# Surrogate-model predictions for materials that may not exist

AlSb/Zn$_{0.25}$Cd$_{0.75}$S$_{0.4375}$Te$_{0.5625}$ heterostructure on a (001) GaSb substrate / ML-HSE06 with spin–orbit coupling (remark: this method failed a lab check) / hole barrier from the first layer into the second 0.7 eV
Cu$_{2}$C$_{2}$Se$_{3}$S in No. 119 / ML-DFT-r2SCAN / mean lattice thermal conductivity with one isotope of each element at 300 K by the Boltzmann equation in r2SCAN 2.0 W/(m K)
ScAl$_{7}$As$_{8}$ in No. 115 / ML-r2SCANh (remark: without LO-TO splitting) / highest zone-center phonon 392 cm-1
K$_{2}$CuSi$_{3}$F$_{16}$ in No. 139 / ML-DFT-r2SCAN / electron effective mass 24 m_e